ML-r²SCAN+rVV10 with HSE06 band edges predicts that Vac(Zn) in monoclinic CaZnTe2 [#8] (at the defect's most favorable μ limit) (remark: further charges may be stable) has an E_form at the VBM (q = -1) of 1.94 eV.

ML-r²SCAN+rVV10 with HSE06 band edges gives F(Se) in monoclinic BaAsSe3 [#14] (at the defect's most favorable μ limit) (remark: further charges may be stable) an E_form at the VBM (q = -1) of 2.43 eV.

ML-r²SCAN with HSE06 band edges gives Se(i) in orthorhombic Sn3GeSe8 [#71] (at the defect's most favorable μ limit) (remark: further charges may be stable) an E_form at the VBM (q = -1) of 2.44 eV.

ML-r²SCAN with HSE06 band edges gives Ag(i) in orthorhombic AgZnPS4 [#33] (at the defect's most favorable μ limit) (remark: further charges may be stable) an E_form at the VBM (q = -1) of 4.63 eV.

ML-r²SCAN with HSE06 band edges predicts that Sr(Se) in monoclinic PbIrSe [#4] (at the defect's most favorable μ limit) (remark: further charges may be stable) has an E_form at the VBM (q = -1) of 3.35 eV.

ML-r²SCAN with HSE06 band edges predicts that interstitial H in SrS [F-43m] (in the growth that favours it most) (remark: further charges may be stable) has an E_form at the VBM (q = -1) of 4.16 eV.

ML-r²SCAN with HSE06 band edges predicts that Mg(Al) in monoclinic Al2Ti2O7 [#15] (at the defect's most favorable μ limit) (remark: further charges may be stable) has an E_form at the VBM (q = -1) of 3.44 eV.

ML-r²SCAN with HSE06 band edges predicts that Si(Nb) in orthorhombic GdNbSiN4 [#33] (at the defect's most favorable μ limit) (remark: further charges may be stable) has an E_form at the VBM (q = -1) of 2.24 eV.

ML-r²SCAN+rVV10 with HSE06 band edges predicts that Er on Cd's site in Ag2CdSnS4 [Pc] (in the growth that favours it most) (remark: further charges may be stable) has an E_form at the VBM (q = -1) of 3.48 eV.

ML-r²SCAN with HSE06 band edges predicts that Vac(P) in orthorhombic Ba4Mo5P4O24 [#35] (at the defect's most favorable μ limit) (remark: further charges may be stable) has an E_form at the VBM (q = -1) of 5.76 eV.

ML-r²SCAN with HSE06 band edges gives H(S) in orthorhombic Cu2CdSiS4 [#31] (at the defect's most favorable μ limit) (remark: further charges may be stable) an E_form at the VBM (q = -1) of 3.03 eV.

ML-r²SCAN with HSE06 band edges gives Mn(Mg) in tetragonal MgCdSi2P4 [#82] (at the defect's most favorable μ limit) (remark: further charges may be stable) an E_form at the VBM (q = -1) of 2.57 eV.

ML-r²SCAN with HSE06 band edges predicts that N(O) in trigonal CsK2Ho(PO4)2 [#164] (at the defect's most favorable μ limit) (remark: further charges may be stable) has an E_form at the VBM (q = -1) of 4.82 eV.

ML-r²SCAN+rVV10 with HSE06 band edges predicts that S(Te) in hexagonal In2Te3WSe [#194] (at the defect's most favorable μ limit) (remark: further charges may be stable) has an E_form at the VBM (q = -1) of 1.52 eV.

ML-r²SCAN with HSE06 band edges gives Vac(O) in monoclinic CuSc3O6 [#13] (at the defect's most favorable μ limit) (remark: further charges may be stable) an E_form at the VBM (q = -1) of 4.03 eV.

ML-r²SCAN with HSE06 band edges predicts that Ge(As) in monoclinic Zn2Sn2AsP3 [#5] (at the defect's most favorable μ limit) (remark: further charges may be stable) has an E_form at the VBM (q = -1) of 1.54 eV.